Compound	Symmetry	Method	Result
Tb₂Te₂S	R3̄m	ML-r2SCAN+rVV10	spacing of the two lowest CBs 1.8 eV
Na2VO2(PO4)	Pna21	ML-r2SCAN	phonon free energy F_ph(200 K) 68 meV/atom
CaCeF6	Fm-3m	ML-r2SCAN	r2SCAN gap without SOC 3.5 eV
LaOF(0001) surface	R3̄m	ML-r2SCAN	estimated surface electronic gap 4.8 eV